Estimates for ideal, clean interfaces

With ML-predicted r2SCAN+rVV10, we obtain for a V2C(010) [Pbcn]/Ca2Si(100) [Pnma] stack (remark: this method failed a lab check: work of separation) an interfacial work of separation of 1.91 J m⁻².
With ML-predicted r2SCAN+rVV10, we obtain for Pm-3m Ba3SnO(100) on Cmcm Pd3Te2(010) an interfacial work of separation of 1.77 J m⁻².
With ML-predicted r2SCAN+rVV10, we obtain for Cmcm Pd3S(111) on Cmcm CaAg(001) an interfacial work of separation of 2.66 J m⁻².
Calculations on Pbcn Mo2C(101) on Pm-3m CsAu(110) with ML-predicted r2SCAN+rVV10 (remark: this method failed a lab check: work of separation) yield an interfacial work of separation of 1.47 J m⁻².
With ML-predicted r2SCAN+rVV10, we obtain for a TaMoN(001) [P4/nmm]/C(0001) [P6_3/mmc] stack an interfacial work of separation of 0.6 J m⁻².
Calculations on a Nb(100) [Im-3m]/Sr2Nb5O9(001) [P4/mmm] stack with ML-predicted r2SCAN+rVV10 yield an interfacial work of separation of 2.43 J m⁻².
Calculations on a HfSiS(001) [P4/nmm]/La2BiO2(103) [I4/mmm] stack with ML-predicted r2SCAN+rVV10 yield an interfacial work of separation of 0.76 J m⁻².
With ML-predicted r2SCAN+rVV10, we obtain for a Sn(101) [I4_1/amd]/TiAl(101) [P4/mmm] stack an interfacial work of separation of 2.16 J m⁻².
Calculations on an In(001) [I4/mmm]/LiPd(10-10) [P-6m2] stack with ML-predicted r2SCAN+rVV10 yield an interfacial work of separation of 2.59 J m⁻².
With ML-predicted r2SCAN+rVV10, we obtain for Pnma ZrGe(010) on P42/mnm TiO2(101) (remark: this method failed a lab check: work of separation) an interfacial work of separation of 1.81 J m⁻².
Calculations on Cu3Au(111) on a B-terminated ScB2(11−21) (aluminium diboride structure) substrate with ML-predicted r2SCAN+rVV10 (remark: this method has passed no lab check, and failed one on pairs that react) yield an interfacial work of separation of 3.31 J m⁻².
With ML-predicted r2SCAN+rVV10, we obtain for a NbP(001) [I4_1md]/NbAs2(20-1) [C2/m] stack an interfacial work of separation of 3.6 J m⁻².